Estimates, from a fitted model

compound | ML-estimated elastic constant c12 [GPa]
BaRu2Sb0.04P1.96 = 80
La0.03Sc0.97Ni2B2C = 160
Se5Ge3 = 8
SeCl6 = 5.1
TiNbMo = 130
VInTe4 = 16
La0.7V0.3 = 23
Ni3Cs2SeCl12 = 13
Mg0.94Mn0.06O2H2 = 45
Rh3Ga = 190
FeClF = 41
Ca3Si3Bi2O12 = 49
hexagonal scandium monoxide (ScO) (P63/mmc, No. 194) = 80
Tb0.02Gd0.98 = 25
Co2VHoB3C = 140
MgP = 41